Surrogate-model predictions

monoclinic HfO2 [P21/c], Hf on O's site next to Y on Hf's site | estimated DFT-HSE06 | E_bind (positive if bound) for neutral defects 4.06 eV
4H-SiC [P6₃mc, hexagonal], pair made of a substitutional vanadium impurity at the Si site and the Li interstitial | surrogate DFT-HSE06 | E_bind (positive if bound) for vanadium_Si⁻¹ + Liᵢ⁺¹ -> (vanadium_Si–Liᵢ)⁰ 1.12 eV
monoclinic ordered Hf₀.₅Zr₀.₅O₂ [Pc, monoclinic], pair made of a substitutional Mg impurity at the Hf site and a substitutional Mg impurity at the Zr site, ordered alloy | surrogate DFT-HSE06 | E_bind (positive if bound) for Mg_Hf⁻¹ + Mg_Zr⁰ -> (Mg_Hf–Mg_Zr)⁻¹ 1.17 eV
bixbyite In₂O₃ [Ia-3, cubic], pair made of a substitutional Br impurity at the O site and a substitutional Zn impurity at the In site | ML-DFT-HSE06 (remark: shallow levels aren't counted) | ε(+1/0) − E_v 0.84 eV
InGaZnO4 [P2/m], K on In's site next to interstitial F, an ordered alloy | ML-estimated DFT-HSE06 | E_bind (positive if bound) for K_In⁰ + Fᵢ⁺¹ -> (K_In–Fᵢ)⁺¹ 1.34 eV
wurtzite AlN [P63mc], As on Al's site next to S on N's site | ML-estimated DFT-HSE06 | E_bind (positive if bound) for E_F at midgap -0.01 eV
diamond (C), pair made of substitutional Ga and substitutional Mg | ML-predicted DFT-HSE06 (remark: shallow levels aren't counted) | ε(+1/0) − E_v 1.11 eV
alpha-quartz SiO₂, pair made of the C interstitial and the C interstitial | estimated DFT-HSE06 | E_bind (positive if bound) for Cᵢ⁰ + Cᵢ⁺¹ -> (Cᵢ–Cᵢ)⁺¹ 3.22 eV